Compound	Symmetry	Method	Remark	Result
Li2Rh2ZnFe2Si	P-4m2	ML-DFT (r2SCAN)	-	estimated energy gap 0.00 eV
amorphous B$_{27.9}$Te$_{8.8}$Al$_{1.5}$O$_{61.8}$	-	ML-r²SCAN+rVV10	a learned potential made the glass	ΔE$_f$ -2.15 eV/atom